Estimates, from a fitted model

# ML-estimated band gap [electronvolts]; ML-estimated bulk modulus [GPa]; ML-estimated Debye temperature [K]; ML-estimated relative permittivity; ML-estimated melting point [K]
Al0.1Ga0.9Sb0.866As0.134 = 0.81, 60, 279, 15.3, 993
Cs3 Li1 Mo2 S8 (#164) = 2.24, 14, 159, 8.3, 962
Sr0.92Ba0.08B6 = 1.53, 160, 811, 11.8, 2665
Ba2RbP3O10 = 6.80, 43, 323, 7.6, 1380
Er3 Lu3 O14 V2 = 2.65, 150, 405, 16.8, 2026
Al1 Ba2 Gd1 Te5 (#36) = 1.52, 31, 171, 14.6, 1393
P2 Rb4 Zn1 = 1.53, 18, 162, 8.5, 930
Mn0.06SePb0.94 = 0.31, 51, 165, 219, 1281
Cu0.399Ag0.021Bi2Se3 = 0.63, 43, 159, 53, 938
Na1 O6 S2 Sc1 = 5.65, 40, 387, 7.8, 1030
O8 P1 Tm2 V1 = 4.01, 150, 443, 10.1, 1879
Zn0.8Hg0.2S = 2.49, 72, 281, 9.8, 1555
Pd0.2Ir0.8S1.97 = 0.74, 120, 307, 15.0, 1533
As3 Bi1 K4 Se7 = 1.15, 20, 167, 17.4, 833
Bi0.61Sb1.39Te3 = 0.16, 39, 165, 180, 864
YbV2RuO6 = 0.41, 190, 464, 23.2, 1792
Bi1 Co1 Ge3 S9 = 1.75, 30, 238, 12.9, 989
Sc2ZnSe1.89S2.11 (#227) = 1.68, 77, 306, 14.3, 1655
Rb2PCu2S1.6Se2.4 = 2.40, 30, 198, 8.8, 992
Dy21 I1 Rb6 S34 = 2.34, 51, 241, 13.1, 1906
NdB4ClO8 = 6.28, 80, 481, 6.6, 1291
Mo0.86W0.14Se2 = 1.52, 47, 254, 13.6, 1494
Bi0.002Mg0.003Sr0.999Se0.999 = 3.90, 47, 259, 9.5, 2293
Se0.01O0.99 = 3.48, 4.9, 198, 3.94, 186
As3 Co1 Cr4 O16 Rb3 = 2.51, 76, 393, 8.4, 1555
Li2.08Sb0.1Se0.92 = 2.90, 33, 381, 9.3, 1423
Ba2.7Ca0.3Sb2O6 = 3.09, 47, 247, 12.9, 1412
Al4 Ga1 S9 Sb1 = 2.87, 33, 290, 12.0, 1198
Ba0.8Sr0.2MnO3 = 2.26, 110, 414, 32.3, 1760
I4B0.85N0.15 = 1.86, 9, 99.4, 5.3, 396
W0.7Mo0.3I (#12) = 1.07, 30, 136, 11.6, 1228
Os0.76Co0.24O2 = 0.46, 260, 456, 17.0, 1699